Surrogate-model predictions

We ran surrogate r2SCAN+rVV10 on the hexagonal TiB₂(0001)/cubic HoTe(100) interface and found that its work of separation is 2.62 J/m².